ordered KSn0.75Ge0.25P (10-17) in R3m | ML-r2SCAN+rVV10 | surface energy σ: 0.57 J/m2
SrInMoF6 in P-31c | ML-hybrid DFT (HSE06) | estimated band gap: 3.75 eV
Zr (20-21) in P6_3/mmc | ML-r2SCAN+D4 | workfunction: 3.61 eV
Ca2DyCu2NbO8 in I4/mcm | ML-DFT (r2SCAN) | electron effective mass: 0.98 m_e
CdSiAsP in Cc, P(Si) center | ML-hybrid DFT (HSE06) (remark: further charges may be stable) | donor level (+1/0) above Ev: 1.51 eV
ONi2Hg (001) in Pmma | an ML model of the study of adsorption in HSE06+D4 (starting from r2SCAN+rVV10's structures) | H* adsorption energy ΔE_ads (hybrid DFT, HSE06+D4): -0.17 eV
CsTl3In3Cl7 in P1 | ML-r2SCAN+rVV10 | effective mass of holes: 0.89 m_e
Sc5Ta3Cu3B12Mo7 in P-62m | ML-DFT (r2SCAN) | G: 139 GPa